Learned estimates of DFT results for materials that may not exist.

Calculations on monoclinic CaPb$_2$O$_2$Br$_2$ in C2/m with ML-hybrid DFT (HSE06) yield a sub-gap reflectivity R of 0.13.

With ML-r2SCAN and r2SCAN+rVV10, we obtain for rhombohedral Cs$_5$AgSbSIF$_6$ in R3 a sub-gap reflectivity R of 0.07.

With ML-hybrid DFT (HSE06), we obtain for NiTiF6 in R-3 a sub-gap reflectivity R of 0.051.

With ML-hybrid DFT (HSE06), we obtain for rhombohedral lithium scandium oxide (LiScO$_2$) in R$\bar{3}$m a sub-gap reflectivity R of 0.10.

With ML-r2SCAN and r2SCAN+rVV10, we obtain for orthorhombic C$_8$H$_7$BF$_3$K in Pca2$_1$ a sub-gap reflectivity R of 0.055.

Calculations on M-fergusonite SmTaO$_4$ with ML-hybrid DFT (HSE06) yield a sub-gap reflectivity R of 0.11.

With ML-r2SCAN and r2SCAN+rVV10, we obtain for orthorhombic Ag$_3$VSe$_2$Te$_2$ in Cmm2 a sub-gap reflectivity R of 0.21.

Calculations on rhombohedral Ag$_3$NSeO$_3$ in R3c with ML-DFT (r2SCAN) yield a sub-gap reflectivity R of 0.16.

Calculations on Bi4Ga2O9 in P21/c with ML-r2SCAN and HSE06 yield a sub-gap reflectivity R of 0.14.

With ML-r2SCAN and r2SCAN+rVV10, we obtain for orthorhombic cesium mercury sulfide (Cs$_2$Hg$_2$S$_3$) in Amm2 a sub-gap reflectivity R of 0.12.

Calculations on hexagonal sodium manganese selenide (Na$_6$MnSe$_4$) in P6$_3$mc with ML-r2SCAN+rVV10 and HSE06 yield a sub-gap reflectivity R of 0.11.

With ML-DFT (r2SCAN), we obtain for BiIn2SbO8 in R3 a sub-gap reflectivity R of 0.15.